Rough figures, taken from calculations and perturbed at random

approximate hybrid DFT (HSE06) run on bixbyite In2O3 (Ia-3), Mg on In's site next to Ti on In's site finished: binding energy (positive if they attract) (between neutral defects) = 1.96 eV
approximate hybrid DFT (HSE06) run on m-zirconia, oxygen divacancy finished: transition level below conduction band (+4/+3) = 2.3 eV
approximate hybrid DFT (HSE06) run on GaAs (gallium arsenide), pair made of N replacing As and a missing Ga atom (remark: v_Ga can rearrange into a lower defect) finished: binding energy (positive if they attract) (N_As(0) + v_Ga(-3) → N_As–v_Ga(-3)) = -0.01 eV
approximate hybrid DFT (HSE06) run on ZnTe (zinc telluride), pair made of Cl replacing Te and Cl replacing Te (remark: the host may rearrange around Cl_Te–Cl_Te(0)) finished: transition level above valence band (+2/0) = 1.42 eV